At the ML-r2SCAN+rVV10 with HSE06 band edges level, a tetragonal Pd4Se(100)/scheelite-type SrZnF4(001) stack (remark: this method failed a lab check) shows an electron Schottky barrier of 2.34 eV.

At the ML-r2SCAN+rVV10 with HSE06 band edges level, I4/mcm Cr5B3(001) on P-42m AgIn5Se8(001) (remark: this method failed a lab check) shows an electron Schottky barrier of 0.63 eV.

According to ML-r2SCAN+rVV10 with HSE06 band edges, a tetragonal Ta2Ni(101)/tetragonal BaO2(001) stack (remark: this method failed a lab check) has an electron Schottky barrier of 2.05 eV.

At the ML-r2SCAN+rVV10 with HSE06 band edges level, Fm-3m YSb(100) on P-4m2 InGaP2(112) [zincblende (110)], fit 3 (remark: this method failed a lab check) shows an electron Schottky barrier of 0.91 eV.

According to ML-r2SCAN+rVV10 with HSE06 band edges, a monoclinic HfTe3(001)/orthorhombic MoO3(100) stack (remark: this method failed a lab check) has an electron Schottky barrier of 0.33 eV.

According to ML-r2SCAN+rVV10 with HSE06 band edges, a cubic RhSi(100)/hexagonal MoTe2(0001) stack (remark: this method failed a lab check) has an electron Schottky barrier of 0.35 eV.

At the ML-r2SCAN+rVV10 with HSE06 band edges level, Pnma Ni2Si(101) on P3121 GaPO4(0001) (remark: this method failed a lab check) shows an electron Schottky barrier of 2.51 eV.

According to ML-r2SCAN+rVV10 with HSE06 band edges, an α-Ga(100)/tetragonal PrOCl(001) stack (remark: this method failed a lab check; 4f levels left out) has an electron Schottky barrier of 2.24 eV.

At the ML-r2SCAN+rVV10 with HSE06 band edges level, a cubic ScAs(100)/hexagonal AlN(10-10) stack (remark: this method failed a lab check) shows an electron Schottky barrier of 2.81 eV.

According to ML-r2SCAN+rVV10 with HSE06 band edges, a tetragonal Pd4S(001)/tetragonal BaTiO3(110) stack (remark: this method failed a lab check) has an electron Schottky barrier of 0.33 eV.

According to ML-r2SCAN+rVV10 with HSE06 band edges, a tetragonal TaP(101)/tetragonal SnO2(101) stack (remark: this method failed a lab check) has an electron Schottky barrier of -0.19 eV.

According to ML-r2SCAN+rVV10 with HSE06 band edges, a tetragonal YSi2(001)/scheelite-type CaWO4(001) stack (remark: this method failed a lab check) has an electron Schottky barrier of 0.87 eV.

According to ML-r2SCAN+rVV10 with HSE06 band edges, a trigonal Ti3O(0001)/chalcopyrite CaGeN2(110) stack (remark: this method failed a lab check) has an electron Schottky barrier of 1.47 eV.

According to ML-r2SCAN+rVV10 with HSE06 band edges, a tetragonal NbAs(101)/cubic CdF2(110) stack, lattice match 2 (remark: this method failed a lab check) has an electron Schottky barrier of 0.17 eV.

At the ML-r2SCAN+rVV10 with HSE06 band edges level, a face-centered cubic Pb(100)/tetragonal RuIn3(001) stack (remark: this method failed a lab check) shows an electron Schottky barrier of 0.30 eV.

At the ML-r2SCAN+rVV10 with HSE06 band edges level, a cubic YMg(100)/cubic MnS(100) stack (remark: this method failed a lab check) shows an electron Schottky barrier of 1.07 eV.

According to ML-r2SCAN+rVV10 with HSE06 band edges, a cubic YP(100)/t-ZrO2(001) stack (remark: this method failed a lab check) has an electron Schottky barrier of 1.30 eV.

According to ML-r2SCAN+rVV10 with HSE06 band edges, an orthorhombic Cu3Sn(001)/tetragonal LaCuOS(001) stack (remark: this method failed a lab check) has an electron Schottky barrier of 2.17 eV.

At the ML-r2SCAN+rVV10 with HSE06 band edges level, a hexagonal TaB2(10-12)/cubic GaSb(110) stack (remark: this method failed a lab check) shows an electron Schottky barrier of 0.48 eV.

According to ML-r2SCAN+rVV10 with HSE06 band edges, a CsCl-type YAg(100)/rhombohedral CuAlO2(01-12) stack (remark: this method failed a lab check) has an electron Schottky barrier of 1.10 eV.

According to ML-r2SCAN+rVV10 with HSE06 band edges, Fm-3m Cu(110) on P2/c InNbO4(010) (remark: this method failed a lab check) has an electron Schottky barrier of 1.23 eV.

At the ML-r2SCAN+rVV10 with HSE06 band edges level, Fm-3m Pd(100) on Pnnm RuP2(101) (remark: this method failed a lab check) shows an electron Schottky barrier of 0.56 eV.

According to ML-r2SCAN+rVV10 with HSE06 band edges, a hexagonal Zr(10-11)/triclinic HfZrO4(101) [baddeleyite (-101)] stack (remark: this method failed a lab check) has an electron Schottky barrier of 0.82 eV.

At the ML-r2SCAN+rVV10 with HSE06 band edges level, Pm-3m Fe4N(110) on Fm-3m K2O(111) (remark: this method failed a lab check) shows an electron Schottky barrier of 0.87 eV.

According to ML-r2SCAN+rVV10 with HSE06 band edges, P4/mmm CuAu(001) on R-3c AlF3(10-11) (remark: this method failed a lab check) has an electron Schottky barrier of 2.89 eV.

At the ML-r2SCAN+rVV10 with HSE06 band edges level, an orthorhombic Ni2Si(001)/hexagonal NaO(10-10) stack (remark: this method failed a lab check) shows an electron Schottky barrier of 1.56 eV.

At the ML-r2SCAN+rVV10 with HSE06 band edges level, C2/m NbAs2(10-1) on Fd-3m C(111), fit 3 (remark: this method failed a lab check) shows an electron Schottky barrier of 4.06 eV.

At the ML-r2SCAN+rVV10 with HSE06 band edges level, a trigonal Ti2O(0001)/orthorhombic Sr2Si(100) stack, lattice match 3 (remark: this method failed a lab check) shows an electron Schottky barrier of 0.19 eV.

At the ML-r2SCAN+rVV10 with HSE06 band edges level, a tetragonal Ti5Te4(110)/thortveitite-type Lu2Si2O7(110) stack, lattice match 2 (remark: this method failed a lab check) shows an electron Schottky barrier of 1.79 eV.

According to ML-r2SCAN+rVV10 with HSE06 band edges, Fd-3m LaPt2(111) on R-3 MgPdF6(21-3-2), fit 2 (remark: this method failed a lab check) has an electron Schottky barrier of 0.77 eV.

According to ML-r2SCAN+rVV10 with HSE06 band edges, a NaCl-type LaBi(100)/orthorhombic YAlO3(001) stack (remark: this method failed a lab check) has an electron Schottky barrier of 3.16 eV.

At the ML-r2SCAN+rVV10 with HSE06 band edges level, a face-centered cubic Pb(111)/InSe(0001) [P-6m2] stack (remark: this method failed a lab check) shows an electron Schottky barrier of -0.32 eV.